Surrogate-model predictions.

Calculations on ZrBi (Fm-3m) with ML-r²SCAN+rVV10 yield a reflectance at a wavelength of 650 nm of 45.8 %.
Calculations on Mg3Mo2O9 (R-3c) (temperature: 300 K) with ML-r2SCAN yield a median relaxation time of heat-carrying phonons of 5.8 ps.